Estimates, from a fitted model

ML-estimated bandgap [eV]:
In1 Li1 Se6 Si2: 2.4
Cs2 P2 Pd1 S6: 2.1
Ca2.92Sr0.08WO6: 3.7
Tl2CdTeI8: 1.9
monoclinic NiPS2.97Se0.03 (C2/m, no. 12): 1.7
NaLaAs2O7 (P21/c): 4.9
orthorhombic Nd0.85Bi0.15FeO3 (Pnma, no. 62): 2.0
MnBiTe3: 0.07
orthorhombic Fe1 Pr1 Se3 (Pna21, no. 33): 0.49
Al1 Fe1 Gd2 O6: 2.7
Ga1 Na1 S2: 3.6
Cu1 Se3 Sm1 Sn1: 1.1
Pb0.995Ta0.005Se: 0.23
Rb0.8Na0.2SnAsS4: 2.2
Br3 In1 O9: 4.8
NdSb3O9 (P21/m): 3.5
Eu2 O4 Y1: 2.9
MgZr2Te3Se8: 1.0
tetragonal Cs1 Rb1 Se1 (P4/nmm, no. 129): 3.0
Ba0.96Y0.04ZrO3: 5.0
Tl0.3Ag0.7BiSeS: 0.58
CsSnCl0.62Br2.38: 2.0
Eu0.19Ge0.81Se (Pnma): 1.3
Ba3 O12 Sc2 Si3: 5.9